ML-r2SCAN with hybrid band edges predicts that GaN covered by amorphous Ta0.8Si0.2O0.97N0.42 (remark: a learned potential made the glass; this method failed a lab check) has an electron tunneling barrier of 0.79 eV.